Approximate values from a learned model (not simulated directly)

Compound	Space group	Functional	Rigidity modulus [GPa]
BaMgSc2Al2Si2O12	C2	ML-DFT (r2SCAN)	55
TlTaO(OH)₄	P1̄, triclinic	ML-DFT (r2SCAN)	11.5
Zr-Cu-Bi compound ZrCu₂Bi₂	P3̄m1, trigonal	ML-DFT (r2SCAN)	21.8
tantalum tungsten nickel boride TaWNi₂B₂	Pmn2₁, orthorhombic	ML-DFT (r2SCAN)	182
Ni-Ir compound Ni₂Ir₁₃	P1̄, triclinic	ML-DFT (r2SCAN)	192
BaRh2In9	P6/mmm	ML-DFT (r2SCAN)	32.1
Mo2VBi	P42/mmc	ML-DFT (r2SCAN)	80
Sn₃Te₂Se	C2/c, monoclinic	ML-r2SCAN+rVV10	28.8
CdGaAsSe	R3m, rhombohedral	ML-r2SCAN+rVV10	27.6
chromium rhodium arsenide Cr₃RhAs₄	Pm, monoclinic	ML-DFT (r2SCAN)	59
Ca3BiBr3	P21/m	ML-r2SCAN+rVV10	14.1
Ta₂Ti₂BC₃N₂	P6₃/mmc, hexagonal	ML-DFT (r2SCAN)	221
CaAg3Al5	Cmcm	ML-DFT (r2SCAN)	31.2
Zn₃As₂S₂	C222, orthorhombic	ML-r2SCAN+rVV10	33.2
Al9MgSn2	R-3	ML-DFT-PBEsol	20.6
BaLa4S5	C2/m	ML-DFT-PBEsol	38.5